Estimates for ideal, clean interfaces

- rhombohedral Bi (0001) covered by cubic Mo (111): ML-predicted r²SCAN+rVV10 interface separation energy 2.17 J m-2
- hexagonal WS₂ (0001) covered by orthorhombic DyCl₃ (001): ML-predicted r²SCAN+rVV10 interface separation energy 0.19 J m-2
- orthorhombic SrHfO₃ (001) covered by tetragonal ZnSnP₂ (110): ML-predicted r²SCAN+rVV10 interface separation energy 1.28 J m-2
- cubic Pt (100) covered by cubic LaRu₂ (110): ML-predicted r²SCAN+rVV10 interface separation energy 4.5 J m-2
- rhombohedral ZrCl₂ (0001) covered by orthorhombic Mo₂C (101): ML-predicted r²SCAN+rVV10 (remark: this method failed a lab check: work of separation) interface separation energy 0.51 J m-2
- trigonal AgScSe₂ (101̄4) covered by cubic NdCd (100): ML-predicted r²SCAN+rVV10 (remark: this method failed a lab check: work of separation) interface separation energy 2.07 J m-2
- tetragonal Mo₂N (100) covered by cubic ThRh₃ (100): ML-predicted r²SCAN+rVV10 interface separation energy 5.11 J m-2
- tetragonal SnF₄ (001) covered by cubic Co₂FeAl (110): ML-predicted r²SCAN+rVV10 (remark: this method failed a lab check: work of separation) interface separation energy 0.65 J m-2
- Fe(110) on Al-ended Nb2AlC(0001) (211 MAX structure): ML-predicted r²SCAN+rVV10 (remark: this method has passed no lab check, and failed one on pairs that react) work of interfacial separation per unit area 3.81 J m-2
- trigonal ZrS₂ (0001) covered by cubic Na₂Se (111): ML-predicted r²SCAN+rVV10 interface separation energy 0.29 J m-2
- Fm-3m Co(100) on P-6m2 InSe(0001): ML-predicted r²SCAN+rVV10 (remark: this method failed a lab check: work of separation) interface separation energy 1.1 J m-2
- cubic NdZn (100) covered by cubic Ti₃AlC (100): ML-predicted r²SCAN+rVV10 interface separation energy 2.82 J m-2
- tetragonal CuPN₂ (110) covered by orthorhombic InVO₄ (001): ML-predicted r²SCAN+rVV10 interface separation energy 2.19 J m-2
- trigonal MgO₂H₂ (0001) covered by cubic VRh₃ (110): ML-predicted r²SCAN+rVV10 (remark: this method failed a lab check: work of separation) interface separation energy 0.72 J m-2
- Im-3m Cs(110) on I4/mcm Hf2Si(211): ML-predicted r²SCAN+rVV10 interface separation energy 0.74 J m-2
- P-3m1 TiSe2(0001) on P63/mmc Zr(0001): ML-predicted r²SCAN+rVV10 interface separation energy 2.51 J m-2